Estimates for ideal, clean interfaces

## fcc Al(111)/rhombohedral MgTiO3(01-12)
ML-predicted r²SCAN+rVV10 results
remark: this method failed a lab check: work of separation
work of separation: 1.36 J/m²

## MAX-phase V2GaC(0001)/cubic MgPd(111)
ML-predicted r²SCAN+rVV10 results
work of separation: 3.61 J/m²

## B2 YAg(110)/cubic FeRh(111)
ML-predicted r²SCAN+rVV10 results
work of separation: 3.23 J/m²

## rock-salt KF(100)/cubic BaZrO3(100)
ML-predicted r²SCAN+rVV10 results
work of separation: 0.88 J/m²

## Pmmn RuB2(001) on I4/mmm NbPd3(112)
ML-predicted r²SCAN+rVV10 results
work of separation: 4.14 J/m²

## P63mc ZnO(10-10) on P63/mmc GaSe(0001)
ML-predicted r²SCAN+rVV10 results
work of separation: 0.42 J/m²

## cubic CaS(100)/tetragonal Cu2WS4(001)
ML-predicted r²SCAN+rVV10 results
work of separation: 0.27 J/m²

## P-62m Pd2Ge(10-10) on C2/m HgCdO2(100)
ML-predicted r²SCAN+rVV10 results
remark: this method failed a lab check: work of separation
work of separation: 1.83 J/m²

## L10 MnPt(001)/orthorhombic Sb2Se3(101)
ML-predicted r²SCAN+rVV10 results
remark: this method failed a lab check: work of separation
work of separation: 1.97 J/m²

## CsCl-type TmTl(111)/tetragonal CuAu(101)
ML-predicted r²SCAN+rVV10 results
work of separation: 2.43 J/m²

## MoB2(01−12) (rhombohedral MoB2 type) with a Li(110) overlayer
ML-predicted r²SCAN+rVV10 results
remark: this method has passed no lab check, and failed one on pairs that react
work of separation: 2.98 J/m²

## cubic Cu3Au(110)/monoclinic LuTaO4(010)
ML-predicted r²SCAN+rVV10 results
remark: this method failed a lab check: work of separation
work of separation: 0.86 J/m²

## orthorhombic Rb2S3(100)/cubic Cu3VS4(110)
ML-predicted r²SCAN+rVV10 results
work of separation: 0.83 J/m²

## 4H SiC(0001)B/rhombohedral Ba3Nb2O8(0001)
ML-predicted r²SCAN+rVV10 results
work of separation: 1.82 J/m²

## Fd-3m LaMg2(100) on P6/mmm AlB2(10-11)
ML-predicted r²SCAN+rVV10 results
work of separation: 2.32 J/m²

## orthorhombic CoB(110)/rock-salt TbTe(100)
ML-predicted r²SCAN+rVV10 results
work of separation: 2.14 J/m²

## P63/mmc Zr3Al3C5(0001) on R-3 ZnGeO3(0001)
ML-predicted r²SCAN+rVV10 results
remark: this method failed a lab check: work of separation
work of separation: 1.76 J/m²

## hexagonal Ti2InN(0001)/ilmenite-type CaSnO3(10-14)
ML-predicted r²SCAN+rVV10 results
remark: this method failed a lab check: work of separation
work of separation: 3.9 J/m²

## cubic ZrN(100)/hexagonal TaSi2(10-10)
ML-predicted r²SCAN+rVV10 results
work of separation: 2.74 J/m²

## D03 LaMg3(100)/cubic YMg(100)
ML-predicted r²SCAN+rVV10 results
work of separation: 2.24 J/m²

## bcc Li(100)/tetragonal Nb3Si(100)
ML-predicted r²SCAN+rVV10 results
work of separation: 2.02 J/m²

## P63/mmc Hf(10-11) on I-42d CuInSe2(103)
ML-predicted r²SCAN+rVV10 results
remark: this method failed a lab check: work of separation
work of separation: 2.75 J/m²

## ReO3(110) (rhenium trioxide type) with a TiN(001) overlayer
ML-predicted r²SCAN+rVV10 results
remark: this method has passed no lab check, and failed one on pairs that react
work of separation: 1.45 J/m²

## fcc Pt(110)/monoclinic TiO(201)
ML-predicted r²SCAN+rVV10 results
work of separation: 4.27 J/m²